ML-RPBE predicts that a Pd$_{3}$NiMgRh(0001) slab (P3m1, No. 156) has an adsorption energy of H by RPBE of -0.3 eV.

an ML model of the study of adsorption in HSE06 (starting from r²SCAN+rVV10's structures) gives a Th$_{5}$Y(131) slab (Cmmm, No. 65) an adsorption energy of H by HSE06 of -1.0 eV.

ML-DFT (r2SCAN) gives a SnZr$_{2}$Th(010) slab (Cmcm, No. 63) an adsorption energy of O by r2SCAN of -2.1 eV.

an ML model of the study of adsorption in HSE06 (starting from r²SCAN's structures) predicts that a Cd$_{2}$SrCs$_{2}$O$_{4}$(010) slab (C2/m, No. 12) has an adsorption energy of H by HSE06 of -0.6 eV.